Estimated by a model fitted to DFT

crystal  space group  system  functional  migration barrier [eV]
monoclinic hafnia  -  diffusion of interstitial Al, +1 charge state  ML-predicted HSE  2.71
zincblende gallium antimonide  -  diffusion of interstitial B, neutral  ML-predicted r²SCAN  0.66
ZnSe  F-43m  Ge migration by the interstitial mechanism, zinc-blende, charge +2  ML-HSE  0.93
Ge  Fd-3m  Cu migration by the vacancy mechanism, diamond-cubic, on Ge's site, paired with a vacancy of Ge, charge +1  estimated r²SCAN  0.78